Machine-learning estimates, not calculations

When fluorite-type NiSi2(111) on rhombohedral PtTe(0001) is calculated with ML-r2SCAN+rVV10, the interface separation energy is 1.1 J m-2.
We ran ML-r2SCAN+rVV10 on trigonal CaMg2Sb2(0001) on rhombohedral NaHoS2(0001) and found that its interface separation energy is 0.7 J m-2.
We ran ML-r2SCAN+rVV10 on hexagonal Tc(0001) on α-Ti3AlC2(0001) and found that its interface separation energy is 5.1 J m-2.
We ran ML-r2SCAN+rVV10 on C15 ScNi2(111) on trigonal SrMg2N2(0001) (remark: this method failed a lab check: work of separation) and found that its interface separation energy is 1.8 J m-2.
When Pm-3m NdCd(100) on P42/mnm RuO2(101) is calculated with ML-r2SCAN+rVV10, the interface separation energy is 4.9 J m-2.
When orthorhombic W2C(010) on cubic LuRh2(111) is calculated with ML-r2SCAN+rVV10, the interface separation energy is 4.8 J m-2.
When orthorhombic Co2Si(001) on cubic GaN(110) is calculated with ML-r2SCAN+rVV10 (remark: this method failed a lab check: work of separation), the interface separation energy is 2 J m-2.
We ran ML-r2SCAN+rVV10 on monoclinic TiO(001) on trigonal CaMg2Bi2(0001) (remark: this method failed a lab check: work of separation) and found that its interface separation energy is 1.2 J m-2.